## C14H14S2 (space group #2)
ML-HSE06 hybrid DFT results
estimated band-gap energy: 3.40 eV

## Mn2Hf3S8 (space group #12), (31-2) slab, from the bulk band edges
ML-HSE06 hybrid DFT results
VBM depth below vacuum: 6.29 eV